Surrogate-model predictions

- CaF2 (space group Fm-3m, cubic), Zn_Ca–H_i center: surrogate HSE06 binding energy of the complex (positive means attraction) for Zn_Ca^{0} + H_i^{-} ⇌ (Zn_Ca-H_i)^{-} 1.2 eV